## WHf$_{2}$O$_{7}$ (#4)
ML-r2SCAN+U+rVV10 and r2SCAN+U results
electron polaron mass: 6.6 m_e

## Cd(0001) on Ti-ended TiB2(0001) (aluminium diboride structure)
ML-r2SCAN+rVV10 results
remark: this method failed a lab check
work of adhesion (at most twice the metal's surface energy): 0.94 J/m²

## In$_{8}$Cd$_{3}$BeAs$_{32}$ (#82)
ML-r2SCAN results
resistivity times mean free path along best axis: 84 ×10⁻¹⁶ Ω m²

## Al$_{2}$Ni$_{10}$Ge$_{3}$Ir$_{3}$Ru$_{2}$ (#10)
ML-r2SCAN results
colour CIELAB (L*): 82.3

## Ba4BCu (P2/m)
ML-r2SCAN+rVV10 results
lowest plasma frequency: 1.32 eV

## CaZnMg$_{14}$O$_{16}$ (#1)
ML-r2SCAN+U and HSE06 results
refractive index: 1.74

## TiZnGa2As6O16 (P-1)
ML-r2SCAN results
distance to the next valence band: 0.072 eV

## a-Sb–P–Te–S (7 at.% Sb, 8 at.% P, 81 at.% Te and 4 at.% S)
ML-r2SCAN+rVV10 results
remark: a learned potential made the glass
mean coordination: 2.4

## a-Al-Si-Y-O-N (cation ratio Al:Si:Y = 56:40:4, N/(N+O) = 0.45)
ML-r2SCAN+rVV10 results
remark: a learned potential made the glass
mean coordination of the cations: 4.27

## Ti3IrC2N2 (R-3m)
ML-r2SCAN results
Young's modulus: 458 GPa

## PtGa$_{3}$Y$_{5}$La$_{7}$ (#160)
ML-r2SCAN results
hydrostatic bulk modulus: 42 GPa

## Al$_{8}$Ce (#155), neutral Al vacancy
ML-r2SCAN results
change of the net moment by a vacancy: 0.012 μB